Task: estimate the ML model of a learned potential result for amorphous Si–Sc–Al–O–N (26.6 at.% Si, 10.4 at.% Sc, 1.5 at.% Al, 42.4 at.% O and 19.1 at.% N).
Answer: density 2.89 g/cm³

Task: estimate the ML model of a learned potential result for amorphous Sb33Ge67.
Answer: density 5.28 g/cm³

Task: estimate the ML model of a learned potential result for amorphous Ga–Sc–O–N (30.7 at.% Ga, 10.2 at.% Sc, 54.3 at.% O and 4.7 at.% N).
Answer: density 4.22 g/cm³

Task: estimate the ML model of a learned potential result for amorphous Si–La–O–N (20.9 at.% Si, 18.5 at.% La, 42.4 at.% O and 18.2 at.% N).
Answer: density 4.73 g/cm³

Task: estimate the ML model of a learned potential result for amorphous Si–Al–Y–O–N (15.4 at.% Si, 15.1 at.% Al, 7.2 at.% Y, 58.6 at.% O and 3.7 at.% N).
Answer: density 3.14 g/cm³

Q: What does an ML model of a learned potential give for amorphous GeSbSe (atomic ratio Ge:Sb:Se = 38:9:53)?
A: The density is 4.72 g/cm³.

Task: estimate the ML model of a learned potential result for amorphous Sb80Al20 oxynitride with 34% N.
Answer: density 4.96 g/cm³

Task: estimate the ML model of a learned potential result for amorphous Al–Si–O–N (19.9 at.% Al, 19.9 at.% Si, 40.9 at.% O and 19.2 at.% N).
Answer: density 2.79 g/cm³

Q: What does an ML model of a learned potential give for amorphous AsSeS (atomic ratio As:Se:S = 32:36:32)?
A: The density is 3.58 g/cm³.

Q: What does an ML model of a learned potential give for amorphous GeSiSe (atomic ratio Ge:Si:Se = 26:15:59)?
A: The density is 3.94 g/cm³.

Task: estimate the ML model of a learned potential result for amorphous Si–Al–O–N (27.9 at.% Si, 11.4 at.% Al, 36.4 at.% O and 24.3 at.% N).
Answer: density 2.73 g/cm³

Task: estimate the ML model of a learned potential result for amorphous Y58As42 oxide.
Answer: density 4.66 g/cm³

Task: estimate the ML model of a learned potential result for amorphous AlAsTeS (atomic ratio Al:As:Te:S = 7:18:63:12).
Answer: density 5.14 g/cm³

Task: estimate the ML model of a learned potential result for amorphous AlTeSe (atomic ratio Al:Te:Se = 10:84:6).
Answer: density 5.46 g/cm³

Q: What does an ML model of a learned potential give for amorphous As81La19 oxide?
A: The density is 4.13 g/cm³.

Q: What does an ML model of a learned potential give for amorphous Y–Si–La–O–N (16.9 at.% Y, 14 at.% Si, 10.3 at.% La, 38.2 at.% O and 20.5 at.% N)?
A: The density is 4.88 g/cm³.

Q: What does an ML model of a learned potential give for amorphous Si86Al9Sr5 oxide?
A: The density is 2.33 g/cm³.

Task: estimate the ML model of a learned potential result for amorphous Si23Sb6Te71.
Answer: density 4.71 g/cm³

Q: What does an ML model of a learned potential give for amorphous AlGeTeSe (atomic ratio Al:Ge:Te:Se = 10:52:31:7)?
A: The density is 4.94 g/cm³.

Task: estimate the ML model of a learned potential result for amorphous GeSbS (atomic ratio Ge:Sb:S = 11:17:72).
Answer: density 3.09 g/cm³

Q: What does an ML model of a learned potential give for amorphous GeAsSeS (atomic ratio Ge:As:Se:S = 18:29:9:44)?
A: The density is 3.26 g/cm³.

Q: What does an ML model of a learned potential give for amorphous GeAsTeSe (atomic ratio Ge:As:Te:Se = 17:7:32:44)?
A: The density is 4.61 g/cm³.

Task: estimate the ML model of a learned potential result for amorphous As27Si25Se29S19.
Answer: density 3.04 g/cm³

Q: What does an ML model of a learned potential give for amorphous Mg–Si–Sr–O–N (23.7 at.% Mg, 14.1 at.% Si, 7.8 at.% Sr, 43.5 at.% O and 10.9 at.% N)?
A: The density is 3.22 g/cm³.